Approximate values: calculated results with some random noise added.

In the approximate r2SCAN+rVV10 description of RuAl(100) on top of Ca4As2O(001) (remark: this method failed a lab check: work of separation), the work of separation (WoS) is 1.9 J/m2.
Note that the approximate r2SCAN+rVV10 work of separation (WoS) for La2BiO2(101) on top of PbS(111) (remark: this method failed a lab check: work of separation) is about 1.07 J/m2.
Property: work of separation (WoS); system: P63/mmc Ru(0001) on R3m BaTiO3(11-20) (remark: this method failed a lab check: work of separation); approximate r2SCAN+rVV10 value: about 1.10 J/m2.
For the work of separation (WoS) of tetragonal YSi2(001) on top of BiInO3(100) (remark: this method failed a lab check: work of separation), approximate r2SCAN+rVV10 yields 1.2 J/m2.
The short answer is that the approximate r2SCAN+rVV10 work of separation (WoS) for PbO(100) on top of MgF2(101) is about 0.44 J/m2.
Applied to Si(111) on top of Bi2O2Se(101), approximate r2SCAN+rVV10 gives the work of separation (WoS) as about 2.14 J/m2.
With exchange and correlation described by approximate r2SCAN+rVV10, the interfacial cleavage energy for MgWO4(−111) with a Zn(0001) overlayer (remark: this method failed a lab check: a work of adhesion's change between two substrates) is 0.5 J/m2.
According to approximate r2SCAN+rVV10, the work of separation (WoS) for InGaAs2(112) [zincblende (110)] on top of BaSrTi2O6(100) [perovskite (110)] equals 0.8 J/m2.
Note that the approximate r2SCAN+rVV10 interfacial cleavage energy for PtCoO2(11−20) with a CuPd(110) overlayer is 2.44 J/m2.
The predicted work of separation (WoS) for ZnO(10-10) on top of Zn2PN3(100), using approximate r2SCAN+rVV10, is about 1.43 J/m2.
Entry for Cmmm Nb5B6(010) on Fm-3m VH2(110): approximate r2SCAN+rVV10 work of separation (WoS) = 3.9 J/m2.
The approximate r2SCAN+rVV10 result for the work of separation (WoS) of Co2MnGa(110) on top of SnO2(100) (remark: this method failed a lab check: work of separation) is 2.2 J/m2.
Using approximate r2SCAN+rVV10, we find that the work of separation (WoS) for V3Ge(111) on top of Pa(110) is 4.08 J/m2.
The table lists the approximate r2SCAN+rVV10 work of separation (WoS) for PdHg(110) on top of Rh(110) as about 3.38 J/m2.
With the approximate r2SCAN+rVV10 functional, the interfacial cleavage energy for GaPO4(01−12) with a Tl(0001) overlayer (remark: this method failed a lab check: a work of adhesion's change between two substrates) works out to about 0.30 J/m2.
The table lists the approximate r2SCAN+rVV10 interfacial cleavage energy for W2B(101) with a RuAl(110) overlayer as about 4.55 J/m2.
